Estimates, from a fitted model

# ML-estimated direct bandgap [eV]; ML-estimated atomic volume [Å³/atom]; ML-estimated band gap [eV]; ML-estimated thermal conductivity [W/(m K)]
SnS$_{0.7}$Se$_{0.3}$ = 1.2 25.0 1.02 1.09
SrFe3Ti4O12 = 1.9 10.60 1.53 2.42
Sr$_{9}$Al$_{4}$Sb$_{10}$ = 0.9 32.7 0.81 1.12
K$_{2}$HfO$_{3}$ = 5.4 17.56 5.11 2.41
Li$_{0.96}$Tl$_{0.04}$NbIn$_{0.0024}$O$_{3}$ = 3.9 10.77 3.66 3.54
Cr$_{0.13}$Ni$_{0.87}$MoO$_{4}$ = 2.7 12.33 2.00 3.06
Hf$_{0.5}$Ta$_{0.74}$N$_{0.5}$O$_{1.26}$ = 1.3 11.77 1.09 7.8
Y$_{1.24}$In$_{0.76}$S$_{3}$ = 2.6 23.6 2.24 2.20
trigonal Cs$_{2}$B$_{2}$Pd (P$\bar{3}$m1) = 1.7 29.3 1.85 2.73
Eu$_{3}$Si$_{2}$Ag$_{2}$S$_{8}$ = 2.4 22.7 2.32 1.02
CuIn0.56Al0.44S2 = 2.2 19.92 2.17 2.68
hexagonal KLaSn (P6$_{3}$/mmc) = 0.51 36.6 0.47 1.27
Cs$_{2}$LiBiBr$_{1.01}$I$_{4.99}$ = 2.6 42.0 2.08 0.234
ZnAg2Se4Si = 2.3 23.7 2.36 0.426
MnN$_{4}$ = 3.3 12.94 3.43 6.5
In$_{2}$HgTeSe$_{3}$ = 1.2 29.7 1.24 0.84
RbYO$_{2}$ = 5.7 16.95 5.58 4.14
Ba3N2 = 0.9 27.6 0.82 1.12
KBeSb = 1.9 27.5 1.39 8.6
BaZrTe$_{3}$ = 0.30 33.3 0.35 0.53
CdSiN$_{2}$ = 4.0 11.79 3.15 14.3
Sn$_{0.98}$Ge$_{0.02}$S = 1.3 24.4 1.13 1.27
Sn$_{0.95}$Sb$_{0.05}$S$_{2}$ = 2.6 23.0 2.11 3.23
Cs$_{2}$ZrO$_{3}$ = 5.3 21.9 4.91 1.18
La$_{0.36}$Sr$_{0.64}$B$_{6}$ = 1.0 10.22 1.05 32.4
LaAlS$_{3}$ = 2.8 21.0 2.93 1.66
SmGaO$_{3}$ = 6.3 11.34 4.94 6.1
MoW$_{0.94}$Hf$_{0.06}$S$_{4}$ = 1.7 17.84 1.97 57
IrGa$_{3}$P$_{3}$ = 1.7 17.63 1.45 6.1
SBrO = 3.4 23.9 3.07 1.97
Rb$_{2}$AgBiBr$_{5.5}$I$_{0.5}$ = 2.6 35.7 2.17 0.311
In$_{2}$GaSb$_{3}$ = 0.52 32.2 0.28 6.0